Compound & Symmetry & Theory & Estimated band gap [eV] \\
\hline
monoclinic K$_{12}$GdY$_3$Br$_{12}$Cl$_{12}$ & Pm & ML-r²SCAN+rVV10 & 3.6 \\
monoclinic CaPb$_2$O$_2$Cl$_2$ & C2/m & ML-DFT (r2SCAN) & 3.1 \\
orthorhombic La$_3$Pt$_4$As$_2$Si$_2$ & Pmm2 & ML-DFT (r2SCAN) & 0.0 \\
orthorhombic ZnMo$_2$Re$_2$S$_8$ & Imm2 & ML-r²SCAN+rVV10 & 1.1 \\